monoclinic C5HN7 (P21/c) by ML-r2SCAN+rVV10 shifted to the HSE06 gap => birefringence at long wavelengths 0.46
Rb4ZrSe4 (P42/nmc) by ML-r2SCAN+rVV10 shifted to the HSE06 gap => birefringence at long wavelengths 0.0074
orthorhombic Li4Sr2SnAs4 (Immm) by ML-r2SCAN shifted to the HSE06 gap => birefringence at long wavelengths 0.161
monoclinic Ca2CrIO6 (P21/c) by ML-r2SCAN+U shifted to the HSE06 gap => birefringence at long wavelengths 0.030